Learned estimates of DFT results for materials that may not exist:

ML-r2SCAN meta-GGA run on amorphous Y2O3/La2O3-doped SiO2 (12.9 mol% Y2O3 and 9.8 mol% La2O3) (remark: a learned potential made the glass) finished: estimated energy gap including band tails = 4.59 eV
ML-r2SCAN+rVV10 run on trigonal Bi2NaAsTe6 in P3m1 finished: bulk modulus K = 29.6 GPa
ML-r2SCAN meta-GGA run on triclinic Mn3Fe3(PO4)4 in P-1 finished: total (electronic + ionic) dielectric constant = 9.6
ML-r2SCAN meta-GGA run on tetragonal Ca4MgS5 in I4/m finished: elastic shear modulus = 44.2 GPa
ML-r2SCAN meta-GGA run on monoclinic Zr6CP2 in C2/m finished: elastic shear modulus = 76 GPa
ML-r2SCAN+rVV10 with HSE06 band edges run on 1L WSi2N4/Zr(0001) (remark: this method failed a lab check) finished: Schottky barrier height for electrons = 0.41 eV
ML-r2SCAN+rVV10 with HSE06 band edges run on Al(111) on top of NaCl(001) finished: Schottky barrier height for electrons = 2.82 eV
ML-r2SCAN meta-GGA run on MnFeCo2Ge4 in Pm-3m, (210) surface finished: surface formation energy = 0.90 J m⁻²
ML-r2SCAN meta-GGA run on hexagonal Zr4CuAuHf2 in P-6m2 finished: ω_p = 2.95 eV
ML-HSE06 hybrid DFT run on orthorhombic Ba3SiI2 in Fddd, (111) surface, from the bulk band edges finished: E_vac − E_VBM = 2.54 eV
ML-HSE06 hybrid DFT run on trigonal ScSiNO6 in P-31c finished: formation energy = -1.97 eV/atom
ML-r2SCAN meta-GGA run on amorphous Co72Zr23Hf5 (remark: a learned potential made the glass; the modulus is about 15% above a fully relaxed glass's) finished: E = 126 GPa
ML-r2SCAN+rVV10 run on a-P67H33 (ρ = 2.646 g/cm³) (remark: a learned potential made the glass) finished: E_form = 0.27 eV/atom
ML-r2SCAN+rVV10 run on Pd(001) on top of LaB6(111) (remark: this method failed a lab check) finished: W_sep = 3.21 J m⁻²
ML-r2SCAN meta-GGA run on tetragonal Ag2ScO4 in P4_2/mcm finished: formation energy = -1.31 eV/atom
ML-r2SCAN meta-GGA run on a-La0.65Si0.35OxNy (N/(N+O) = 0.18) (remark: a learned potential made the glass) finished: E_form = -3.07 eV/atom